# Machine-learning estimates for possibly hypothetical materials (not calculations)

[ML-DFT-r2SCAN] Sr5Ir4Al in P4/mmm: minimum plasma frequency = 2.98 eV
[ML-DFT-r2SCAN] Pd2AgZn4 in I4/mmm: minimum plasma frequency = 5.71 eV